README: all listed values are machine-learned estimates of what the stated method would give and should not be cited as calculations or measurements. Some random noise has been added.

The ML-HSE06 result for the association energy (energy released on pairing, with all species neutral) of HfSiO4 (I41/amd) with a single Sc atom replacing Hf sitting right next to Cd occupying one Si site is -0.3 eV.
The ML-HSE06 binding energy (drop in energy from two distant neutral defects to one neutral pair) for substitutional Ga on the Ge site paired with a single Ag interstitial at nearest-neighbour distance in Ge is about 1.08 eV.
The ML-r2SCAN data give the interface segregation energy (lowest-energy interface site minus semiconductor bulk site) for one Be atom in place of a host Ge atom at the interface between Li and Ge(001) (remark: an idealized interface) as -1.5 eV.
Based on ML-r2SCAN, the relaxed work of separation for the Pt(111)-on-α-cristobalite-type SiO2(101) interface carrying an amount of S equivalent to 3/4 ML (remark: not checked against measurements) is estimated at 0.0 J/m2.
For a system consisting of one Mg atom in place of a host Si atom with Re at a site normally held by Si as its nearest neighbour in orthorhombic Si2N2O, the ML-HSE06 pair dissociation energy (energy needed to split the neutral pair into isolated neutral defects) is about 2.5 eV.
What does ML-r2SCAN give for the bulk-to-interface transfer energy (dopant energy at the best interface site minus that in the semiconductor) of the Na_i defect in the interfacial region of VGe2/Si(110) (remark: an idealized interface)? -2.1 eV.
For the Os(0001)/β-gallia-type Ga2O3(100) interface after the addition of F at 8.5 atoms per nm² (remark: not checked against measurements), the ML-r2SCAN work of separation (relaxed, with the impurity staying on whichever surface gives the lower energy) is 0.02 J/m².
